Surrogate-model predictions

Calculations on a strontium atom occupying a hafnium site next to interstitial sodium in polar orthorhombic HfO2 with ML-HSE06 (remark: shallow levels aren't counted) yield a -1/-3 charge-state transition energy above the VBM of 5.79 eV.